Estimated by a model fitted to DFT

According to ML-r²SCAN+rVV10, MoSi₂ (101)/ThGe (100) has a W_sep of 2.48 J m⁻².